{"compound": "Mn2Rh4GaNi", "space_group": "R-3m", "method": "ML-r²SCAN", "plasma frequency [eV]": 4.0}
{"compound": "tetragonal Gd₅Pa₃O", "space_group": "I4/mcm, #140", "system": "(213) face", "method": "ML-r2SCAN+rVV10", "surface energy γ [J/m²]": 1.3}